Surrogate-model predictions

Task: estimate the ML-estimated r²SCAN+rVV10 result for P-421c Pd4S (001) on top of R-3c TeO3 (01-12) (remark: this method failed a lab check: work of separation).
Answer: ideal work of separation (W_sep) 2.74 J/m^2